{"compound": "monoclinic Na2 O7 Si2 V1", "space_group": "C2/c, No. 15", "method": "ML-r2SCAN+U", "effective mass of electrons [m₀]": 14}
{"compound": "monoclinic Cd1 Co1 Cu1 S4 Sn1", "space_group": "Pc, No. 7", "system": "neutral S monovacancy, S-rich growth conditions", "method": "ML-DFT (r2SCAN)", "defect formation energy [eV]": 2.2}
{"compound": "Hf2Ru3Sb2", "space_group": "R3m", "method": "ML-hybrid DFT (HSE06)", "estimated band-gap energy [eV]": 1.1}
{"compound": "tetragonal SrS2 (112)/cubic Cs2ZrCl6 (111) junction, lattice match 2", "method": "ML-r2SCAN+rVV10 with HSE06 band edges", "VBM of the film relative to the substrate [eV]": 4.0}
{"compound": "glassy Ba0.38Si0.28La0.22Al0.12Ox", "method": "ML-r2SCAN+rVV10", "remark": "a learned potential made the glass", "Young's modulus of elasticity [GPa]": 58}
{"compound": "glassy Hf–B–P (11 at.% Hf, 22 at.% B and 67 at.% P)", "method": "ML-DFT (r2SCAN)", "remark": "a learned potential made the glass", "density (d) [g/cm^3]": 4.9}
{"compound": "tetragonal La1 Mg6 Sn2", "space_group": "P4/mmm, No. 123", "method": "ML-DFT (r2SCAN)", "plasma frequency ωp [eV]": 4.3}
{"compound": "monoclinic As1 Co1 O6 Zn2", "space_group": "C2/c, No. 15", "method": "ML-r2SCAN+U", "effective mass (holes) [m₀]": 5}
{"compound": "amorphous Sc0.8Hf0.2O1.6 on 4H-SiC", "method": "ML-r2SCAN with hybrid band edges", "remark": "a learned potential made the glass; this method failed a lab check", "CBM of the insulator relative to the semiconductor [eV]": 0.6}
{"compound": "orthorhombic SrSnO3 (010)/IrSe2 (100) (Pa-3) interface", "method": "ML-r2SCAN+rVV10", "remark": "this method failed a lab check", "ideal work of separation [J/m2]": 1.0}
{"compound": "tetragonal La1 O2 Sm1 Te2 W2", "space_group": "P4mm, No. 99", "method": "ML-hybrid DFT (HSE06)", "remark": "4f levels left out", "estimated band-gap energy [eV]": 0.0}
{"compound": "cubic Ca1 Rh7", "space_group": "Fm-3m, No. 225", "method": "ML-DFT (r2SCAN)", "E_form [eV per atom]": -0.1}
{"compound": "tetragonal Fe3 Ga1 Nb3 W3", "space_group": "P4/nmm, No. 129", "method": "ML-DFT (r2SCAN)", "plasma frequency ωp [eV]": 2.8}
{"compound": "CaMg2MoO6", "space_group": "R3", "method": "ML-hybrid DFT (HSE06)", "optical permittivity ε_opt": 3.9}
{"compound": "hexagonal Ba6 Ni1 Se2", "space_group": "P-62m, No. 189", "method": "ML-DFT (r2SCAN)", "shear modulus μ [GPa]": 9}
{"compound": "film of CaAu5 on Si (110), with interfacial Sb", "method": "ML-r2SCAN with HSE06 band edges", "remark": "this method failed a lab check", "electron injection barrier [eV]": 0.5}